Ti2Pd2GaSb (I-42d)
functional: ML-DFT (r2SCAN)
ion-clamped dielectric constant: 21.9

Sc2GeTe4 (R-3m)
functional: ML-r2SCAN and r2SCAN+rVV10
ion-clamped dielectric constant: 14.5

BaCoZrO6 (P312)
functional: ML-r2SCAN+U and HSE06
ion-clamped dielectric constant: 5.09

CsK4GaO4 (Pbca)
functional: ML-hybrid DFT (HSE06)
ion-clamped dielectric constant: 2.79

SrY2S4 (I-42d)
functional: ML-DFT (r2SCAN)
ion-clamped dielectric constant (r²SCAN): 6.46

BaTa6O16 (Amm2)
functional: ML-r2SCANh
ion-clamped dielectric constant: 4.81

TiO(IO3)2 (Cmc2_1)
functional: ML-r2SCAN and r2SCAN+rVV10
ion-clamped dielectric constant: 4.72

In8Al24SbP31 (R3m)
functional: ML-r2SCAN and r2SCAN+rVV10
ion-clamped dielectric constant: 8.1

Pm31MgN31S (I4mm)
functional: ML-DFT (r2SCAN)
ion-clamped dielectric constant: 9.7

ZnZrO4 (I41/a)
functional: ML-DFT (r2SCAN)
ion-clamped dielectric constant (r²SCAN): 5.05

AlNbN2 (P6_3mc)
functional: ML-hybrid DFT (HSE06)
ion-clamped dielectric constant: 10.6

Cd2ZnTe3 (Imm2)
functional: ML-DFT (r2SCAN)
ion-clamped dielectric constant (r²SCAN): 7.59

X1-gadolinium orthosilicate
functional: ML-DFT (r2SCAN)
ion-clamped dielectric constant (r²SCAN): 3.69

K2Co(H2P2O7)2·2H2O (P-1)
functional: ML-r2SCAN+U+rVV10 and HSE06
ion-clamped dielectric constant: 2.30

MgAl5As3Se9S4 (Cmm2)
functional: ML-hybrid DFT (HSE06)
ion-clamped dielectric constant: 5.66

LiMg6InS8 (R-3)
functional: ML-DFT (r2SCAN)
ion-clamped dielectric constant (r²SCAN): 5.21

Hg2As2O7 (C2/m)
functional: ML-r2SCANh
ion-clamped dielectric constant: 3.71

ZnVO(SeO3)2 (P2_1/c)
functional: ML-r2SCAN+U and HSE06
ion-clamped dielectric constant: 3.47

Sr4Sm5CoO13 (I212121)
functional: ML-DFT (r2SCAN)
ion-clamped dielectric constant: 4.19

NdAlO3 (P2/m)
functional: ML-HSE06, on the structure from r2SCAN
optical dielectric constant ε∞ calculated with HSE06: 3.94

Na3LiAg4Se4 (P1)
functional: ML-DFT (r2SCAN)
ion-clamped dielectric constant (r²SCAN): 6.64

HfTl2SiO7 (P4_12_12)
functional: ML-hybrid DFT (HSE06)
ion-clamped dielectric constant: 4.51

RbCr2PaO8 (C2/m)
functional: ML-DFT (r2SCAN)
ion-clamped dielectric constant: 3.84

V5NiMo3PtSe20O3 (P1)
functional: ML-hybrid DFT (HSE06)
ion-clamped dielectric constant: 10.6

MgSnHg2S4 (Cm)
functional: ML-hybrid DFT (HSE06)
ion-clamped dielectric constant: 6.69

SrAlVO5 (C2/c)
functional: ML-hybrid DFT (HSE06)
ion-clamped dielectric constant: 3.79

Cs2GeO2 (P-1)
functional: ML-DFT (r2SCAN)
ion-clamped dielectric constant (r²SCAN): 3.46

Fr6Y4V3As3O24 (P2_1/c)
functional: ML-DFT (r2SCAN)
ion-clamped dielectric constant (r²SCAN): 3.28

Be2BaZn2S5 (I-4m2)
functional: ML-hybrid DFT (HSE06)
ion-clamped dielectric constant: 5.02

GaO(NH2) (P2)
functional: ML-DFT (r2SCAN)
ion-clamped dielectric constant: 3.04

K2MgH2F2 (I4/mmm)
functional: ML-DFT (r2SCAN)
ion-clamped dielectric constant (r²SCAN): 2.39

La3B3Ir2O12 (P21)
functional: ML-hybrid DFT (HSE06)
ion-clamped dielectric constant: 4.24